Rough figures, taken from calculations and perturbed at random

According to approximate HSE06, W on Hf's site in monoclinic HfO2 in P21/c has a trap depth E$_c$ − E$_t$ (+/0) of 2.64 eV.

According to approximate HSE06, the Fe$_\text{Ga}$-S$_\text{N}$ associate in wurtzite gallium nitride in No. 186 has a trap depth E$_c$ − E$_t$ (+/0) of 0.9 eV.

According to approximate HSE06, the Sc$_\text{Hf}$-Y$_\text{Zr}$ associate in ordered Hf$_{0.5}$Zr$_{0.5}$O$_2$ in No. 7 (an ordered alloy) (remark: the host may rearrange around Sc_Hf–Y_Zr(+2); the host may rearrange around Sc_Hf–Y_Zr(+1)) has a trap depth E$_c$ − E$_t$ (2+/+) of 5.55 eV.

According to approximate HSE06, the F$_\text{O}$-Zn$_\text{Sn}$ associate in cassiterite (tin dioxide) has a trap depth E$_c$ − E$_t$ (+/0) of 2.92 eV.